# Learned estimates of DFT results for possibly hypothetical materials (not calculations)

crystal	theory	remark	electron barrier [eV]
Ti (0001)/monolayer Sb2Te3 junction	ML-r2SCAN+rVV10 with HSE06 band edges	this method failed a lab check	-0.16
Zn (0001)/monolayer SnS2 junction	ML-r2SCAN+rVV10 with HSE06 band edges	this method failed a lab check	0.16
Nb2CS2/monolayer PtTe2 junction	ML-r2SCAN+rVV10 with HSE06 band edges	this method failed a lab check	1.02
Cu (100)/monolayer ZrS3 junction	ML-r2SCAN+rVV10 with HSE06 band edges	this method failed a lab check	0.25